Estimated by a model fitted to DFT

We ran estimated HSE06 on Sr on Al's site next to Ta on Al's site in alpha-Al2O3 [R-3c] and found that its binding energy (positive if they attract) (Sr_Al(-1) + Ta_Al(-2) → Sr_Al–Ta_Al(-3)) is -0.27 eV.